Estimates from a network trained on simulations for possibly hypothetical materials (not calculations)

We ran ML-r2SCAN+U on La3SmB2O8 (P-1, #2) and found that its G-modulus is 52 GPa. When CaZrV2O8 (P-1) is calculated with ML-r2SCAN, the G-modulus is 48.0 GPa. We ran ML-r2SCAN+rVV10 on Rb3HgLa (Fmmm, #69) and found that its G-modulus is 4.13 GPa. When CaTaP2 (R-3m, #166) is calculated with ML-r2SCAN, the G-modulus is 70 GPa.